Surrogate-model predictions

{"formula": "NdCd(110)/Sr2SnS4(100) junction", "xc": "ML-estimated r²SCAN+rVV10", "remark": "this method failed a lab check: work of separation", "work of interfacial separation [J/m2]": 1.41}
{"formula": "GdNbO4(22-1)/FeSi2(010) junction", "xc": "ML-estimated r²SCAN+rVV10", "work of interfacial separation [J/m2]": 1.06}
{"formula": "Cs(110)/GdAlO3(100) junction", "xc": "ML-estimated r²SCAN+rVV10", "remark": "this method failed a lab check: work of separation", "work of interfacial separation [J/m2]": 0.61}
{"formula": "FeNi3(111)/Ba5Nb4O15(0001) junction", "xc": "ML-estimated r²SCAN+rVV10", "remark": "this method failed a lab check: work of separation", "work of interfacial separation [J/m2]": 0.67}
{"formula": "MnF2(100)/XeF4(10-2) junction", "xc": "ML-estimated r²SCAN+rVV10", "work of interfacial separation [J/m2]": 0.79}
{"formula": "C2/m CuAl(001) on Pm-3m Ti3InN(110)", "xc": "ML-estimated r²SCAN+rVV10", "work of interfacial separation [J/m2]": 3.79}
{"formula": "CoSn2(101)/Y5Si3(10-10) junction", "xc": "ML-estimated r²SCAN+rVV10", "work of interfacial separation [J/m2]": 2.42}
{"formula": "SrS(100)/Si3Ge(210) [diamond structure (310)] junction", "xc": "ML-estimated r²SCAN+rVV10", "work of interfacial separation [J/m2]": 0.68}
{"formula": "Ce(001) on YOF(0001) (rhombohedral oxyfluoride structure)", "xc": "ML-estimated r²SCAN+rVV10", "remark": "this method failed a lab check: a work of adhesion's change between two substrates", "work of separation (WoS) [J/m2]": 0.77}
{"formula": "Ru(10-10)/cubic BN(110) junction", "xc": "ML-estimated r²SCAN+rVV10", "remark": "this method failed a lab check: work of separation", "work of interfacial separation [J/m2]": 2.23}
{"formula": "Ni(110)/TaRu(110) junction", "xc": "ML-estimated r²SCAN+rVV10", "work of interfacial separation [J/m2]": 5.17}
{"formula": "ZrSiSe(001)/KI(100) junction", "xc": "ML-estimated r²SCAN+rVV10", "remark": "this method failed a lab check: work of separation", "work of interfacial separation [J/m2]": 0.27}
{"formula": "Fm-3m LaTe(100) on P63/mmc CuAlO2(10-10)", "xc": "ML-estimated r²SCAN+rVV10", "remark": "this method failed a lab check: work of separation", "work of interfacial separation [J/m2]": 0.73}
{"formula": "Fd-3m ScNi2(111) on R-3m B13C2(0001)", "xc": "ML-estimated r²SCAN+rVV10", "work of interfacial separation [J/m2]": 4.3}
{"formula": "Pm-3m YB6(111) on Pm-3m BaSnO3(100)", "xc": "ML-estimated r²SCAN+rVV10", "remark": "this method failed a lab check: work of separation", "work of interfacial separation [J/m2]": 1.85}
{"formula": "CoAl(110)/AgBr(100) junction", "xc": "ML-estimated r²SCAN+rVV10", "remark": "this method failed a lab check: work of separation", "work of interfacial separation [J/m2]": 1.11}
{"formula": "IrO2(100)/TaNi3(010) junction", "xc": "ML-estimated r²SCAN+rVV10", "work of interfacial separation [J/m2]": 4.51}
{"formula": "Nb3B2(100)/PrHg(110) junction", "xc": "ML-estimated r²SCAN+rVV10", "work of interfacial separation [J/m2]": 2.61}
{"formula": "LaPt2(111)/SrZn2As2(0001) junction", "xc": "ML-estimated r²SCAN+rVV10", "remark": "this method failed a lab check: work of separation", "work of interfacial separation [J/m2]": 2.02}
{"formula": "RuGa2(010)/KNO3(11-20) junction", "xc": "ML-estimated r²SCAN+rVV10", "work of interfacial separation [J/m2]": 0.53}
{"formula": "NiAs(10-10)/Co2B(110) junction", "xc": "ML-estimated r²SCAN+rVV10", "work of interfacial separation [J/m2]": 3.43}
{"formula": "NiAs(10-10)/Pd(100) junction", "xc": "ML-estimated r²SCAN+rVV10", "work of interfacial separation [J/m2]": 3.09}
{"formula": "Ag2F(01-11)/rhombohedral GeTe(11-20) junction", "xc": "ML-estimated r²SCAN+rVV10", "remark": "this method failed a lab check: work of separation", "work of interfacial separation [J/m2]": 1.03}
{"formula": "TaN(10-11) [P-62m]/WO3(001) junction", "xc": "ML-estimated r²SCAN+rVV10", "remark": "this method failed a lab check: work of separation", "work of interfacial separation [J/m2]": 1.72}
{"formula": "NbP(101)/CuTe(001) junction", "xc": "ML-estimated r²SCAN+rVV10", "work of interfacial separation [J/m2]": 0.8}
{"formula": "Pm-3m TmTl(110) on R3c Ag3AsSe3(11-20)", "xc": "ML-estimated r²SCAN+rVV10", "remark": "this method failed a lab check: work of separation", "work of interfacial separation [J/m2]": 1.75}
{"formula": "LaPd3(110)/Gd2Ti2O7(110) junction", "xc": "ML-estimated r²SCAN+rVV10", "remark": "this method failed a lab check: work of separation", "work of interfacial separation [J/m2]": 1.38}
{"formula": "Cu(110)/TaAs(001) junction", "xc": "ML-estimated r²SCAN+rVV10", "work of interfacial separation [J/m2]": 3.94}
{"formula": "V3Sb(110)/BaMoO3(110) junction", "xc": "ML-estimated r²SCAN+rVV10", "work of interfacial separation [J/m2]": 3.4}
{"formula": "Co(0001)/Hf-terminated SrHfO3(101)", "xc": "ML-estimated r²SCAN+rVV10", "remark": "this method failed a lab check: a work of adhesion's change between two substrates", "work of separation (WoS) [J/m2]": 1.67}
{"formula": "RbSmSe2(0001)/NiTiO3(0001) junction", "xc": "ML-estimated r²SCAN+rVV10", "work of interfacial separation [J/m2]": 0.74}
{"formula": "Ru(10-10)/Zr5Al3C(10-10) junction", "xc": "ML-estimated r²SCAN+rVV10", "work of interfacial separation [J/m2]": 4.71}